Estimates from a network trained on simulations for real and hypothetical materials (not calculations):

At the ML-r2SCAN+U level, Ca7Tl3AgBr7F34 [P1] (at 300 K) shows a four phonon percent of heat carrying phonons scattering of 17.7.